Ge1 Nb1 Ti2(120) (#86); ML-GGA-PBEsol; WF: 3.95 eV
Ba6 Bi3 P3 Sc5 (#66); ML-r²SCAN; estimated band gap: 0.00 eV
Ir(100)/monolayer HfS$_2$ junction; ML-r2SCAN+rVV10 with HSE06 band edges (remark: this method failed a lab check); n-type Schottky barrier height: 0.67 eV
Zr$_{0.64}$Si$_{0.36}$O$_{1.63}$N$_{0.24}$ glass; ML-r²SCAN (remark: a learned potential made the glass); static k value: 15.9